# Properties predicted by machine learning for possibly hypothetical materials

- amorphous Ge48S6Se46: ML-r²SCAN with HSE06's shift (remark: a learned potential made the glass; this method failed a lab check) predicted optical band gap (Tauc) 0.92 eV
- amorphous 71Sc2O3-29Ta2O5 (mol%): ML-r²SCAN with HSE06's shift (remark: a learned potential made the glass; this method failed a lab check) predicted optical band gap (Tauc) 5.02 eV
- amorphous 63.9SiO2-33MgO-3.1K2O (mol%): ML-r²SCAN with HSE06's shift (remark: a learned potential made the glass; this method failed a lab check) predicted optical band gap (Tauc) 6.12 eV
- amorphous 62ZrO2-25GeO2-13HfO2 (mol%): ML-r²SCAN with HSE06's shift (remark: a learned potential made the glass; this method failed a lab check) predicted optical band gap (Tauc) 5.18 eV
- amorphous 62SiO2-38GeO2 (mol%): ML-r²SCAN with HSE06's shift (remark: a learned potential made the glass; this method failed a lab check) predicted optical band gap (Tauc) 5.81 eV
- amorphous Si0.79Al0.12Zr0.09O0.721N0.813: ML-r²SCAN with HSE06's shift (remark: a learned potential made the glass; this method failed a lab check) predicted optical band gap (Tauc) 3.86 eV
- amorphous La47Bi27Hf26 oxide: ML-r²SCAN with HSE06's shift (remark: a learned potential made the glass; this method failed a lab check) predicted optical band gap (Tauc) 3.66 eV
- amorphous Sb34Se53Te10S3: ML-r²SCAN with HSE06's shift (remark: a learned potential made the glass; this method failed a lab check) predicted optical band gap (Tauc) 1.15 eV
- amorphous 67SiO2-11.7Al2O3-21.2MgO (mol%): ML-r²SCAN with HSE06's shift (remark: a learned potential made the glass; this method failed a lab check) predicted optical band gap (Tauc) 6.35 eV
- amorphous Ge19Te46Se35: ML-r²SCAN with HSE06's shift (remark: a learned potential made the glass; this method failed a lab check) predicted optical band gap (Tauc) 0.92 eV
- amorphous Si47Ni40Zn13 oxide: ML-r²SCAN with HSE06's shift (remark: a learned potential made the glass; this method failed a lab check) predicted optical band gap (Tauc) 4.78 eV
- amorphous P20Ge8Zn27Se45: ML-r²SCAN with HSE06's shift (remark: a learned potential made the glass; this method failed a lab check) predicted optical band gap (Tauc) 1.79 eV
- amorphous Ta58Mo42 oxide: ML-r²SCAN with HSE06's shift (remark: a learned potential made the glass; this method failed a lab check) predicted optical band gap (Tauc) 4.07 eV
- amorphous Pd83Si17 oxide: ML-r²SCAN with HSE06's shift (remark: a learned potential made the glass; this method failed a lab check) predicted optical band gap (Tauc) 3.32 eV
- amorphous Ga31Sb28Se41: ML-r²SCAN with HSE06's shift (remark: a learned potential made the glass; this method failed a lab check) predicted optical band gap (Tauc) 0.82 eV
- amorphous Si46La39Mo15 oxide: ML-r²SCAN with HSE06's shift (remark: a learned potential made the glass; this method failed a lab check) predicted optical band gap (Tauc) 4.36 eV
- amorphous Sb7Se77Te16: ML-r²SCAN with HSE06's shift (remark: a learned potential made the glass; this method failed a lab check) predicted optical band gap (Tauc) 1.01 eV
- amorphous Ge17As12Se65S6: ML-r²SCAN with HSE06's shift (remark: a learned potential made the glass; this method failed a lab check) predicted optical band gap (Tauc) 1.79 eV
- amorphous Ge43Ga17S6Se34: ML-r²SCAN with HSE06's shift (remark: a learned potential made the glass; this method failed a lab check) predicted optical band gap (Tauc) 0.75 eV
- amorphous 62HfO2-18MgO-14SiO2-6TiO2 (mol%): ML-r²SCAN with HSE06's shift (remark: a learned potential made the glass; this method failed a lab check) predicted optical band gap (Tauc) 4.56 eV
- amorphous Mo89In11 oxide: ML-r²SCAN with HSE06's shift (remark: a learned potential made the glass; this method failed a lab check) predicted optical band gap (Tauc) 3.93 eV
- amorphous Al54Si27Cu19 oxynitride with 50% N: ML-r²SCAN with HSE06's shift (remark: a learned potential made the glass; this method failed a lab check) predicted optical band gap (Tauc) 4.03 eV
- amorphous Si60Al15Ni13B12 oxide: ML-r²SCAN with HSE06's shift (remark: a learned potential made the glass; this method failed a lab check) predicted optical band gap (Tauc) 5.56 eV
- amorphous Hf75Ga13La12 oxide: ML-r²SCAN with HSE06's shift (remark: a learned potential made the glass; this method failed a lab check) predicted optical band gap (Tauc) 5.42 eV